Estimates, from a fitted model

Columns: ML-estimated band gap E_g [eV]; ML-estimated average volume per atom [Å^3]; ML-estimated Debye characteristic temperature [kelvins]; ML-estimated fusion temperature [kelvins]; ML-estimated modulus of elasticity [GPa]
Nd<sub>2</sub>O<sub>6</sub>Ru is 1.12 13.18 362 1807 130
AlCuLa<sub>2</sub>Se<sub>5</sub> is 1.82 23.7 251 1490 79
Na2ZnSn0.9Ge0.1S4 is 2.62 24.0 233 1080 30
Cr<sub>2</sub>NaO<sub>8</sub>Rb<sub>3</sub> is 2.94 17.32 271 1061 38
Ga<sub>6</sub>K<sub>4</sub>O<sub>17</sub>Si<sub>3</sub> is 5.61 14.16 428 1467 90
Cs<sub>2</sub>GeS<sub>3</sub> is 3.29 33.8 145 966 18
Sr3BVO7 is 3.16 14.04 395 1676 90
Ba<sub>2</sub>Cu<sub>4</sub>Ge<sub>2</sub>RuSe<sub>10</sub> is 1.40 24.4 221 1131 56
ZnGa4As4S is 1.62 22.1 326 1443 100
Y<sub>1.37</sub>In<sub>0.63</sub>O<sub>3</sub> is 4.35 14.29 452 2429 170
Ga<sub>0.9</sub>Cu<sub>1.1</sub>Se<sub>2.1</sub> is 1.56 21.8 255 1308 75
Li<sub>2</sub>GeSe<sub>2.2</sub>S<sub>0.8</sub> is 2.46 22.5 250 905 37
CsLiPbCO3 (space group P-6m2) is 3.07 18.48 211 960 39
Cu2.76Co0.24NO0.396 is 1.38 12.01 291 1212 90
CdGdRbS<sub>3</sub> is 3.42 26.8 212 1448 46
Cu<sub>2</sub>Zn<sub>0.9</sub>Cd<sub>0.1</sub>SnS<sub>4</sub> is 1.50 20.2 303 1265 77
CsF<sub>6</sub>RbSn (space group Pnma, no. 62) is 7.48 18.83 197 929 28
In8S3.97Te11.03 is 1.22 31.0 167 922 34
La<sub>4</sub>O<sub>4</sub>P<sub>3</sub> is 0.89 19.64 324 1934 100
O<sub>12</sub>P<sub>3</sub>Pb<sub>3</sub>Sb is 4.02 14.45 283 1119 67
Hf<sub>0.8</sub>Ti<sub>0.2</sub>O<sub>2</sub> is 3.79 11.32 471 2326 250
CsCu<sub>2</sub>PS<sub>4</sub> (space group I-42m, no. 121) is 3.03 22.2 277 1041 60
Al<sub>3</sub>TlBr<sub>0.3</sub>N<sub>2.7</sub>O is 3.17 13.85 438 1764 160
Na4BeGe2Se6 is 2.55 24.0 217 932 37
AgGeCo<sub>0.9</sub>Zn<sub>0.1</sub>S<sub>4</sub> is 1.67 20.0 269 1035 62
Ge0.98Si0.02Se (space group Pnma) is 1.20 23.0 219 850 46
GaPSe<sub>3</sub> (space group Cmc2<sub>1</sub>, no. 36) is 2.17 24.8 184 833 36
Bi<sub>4</sub>F<sub>0.75</sub>Br<sub>0.25</sub>Cl<sub>3</sub>O<sub>4</sub> is 3.22 18.10 203 965 71
KSe<sub>2</sub>Tb is 3.02 29.0 236 1717 60
Os<sub>0.8</sub>Ge<sub>0.2</sub>SbS is 0.96 19.52 305 1445 160
P<sub>2</sub>Te<sub>7</sub> is 0.78 31.8 138 593 26
CdSe<sub>0.97</sub>Te<sub>0.03</sub> (space group F-43m, no. 216) is 1.67 28.1 182 1464 43